Neural-network predictions (not first-principles results).

K2NiSe2 (Immm) was studied in ML-r2SCAN+rVV10, where its largest frequency gap in the phonon band structure equals 22 cm⁻¹.
Within ML-DFT-r2SCAN, Ru<sub>2</sub>BaO<sub>6</sub> (P-31m, No. 162) is found to have a largest frequency gap in the phonon band structure of 64 cm⁻¹.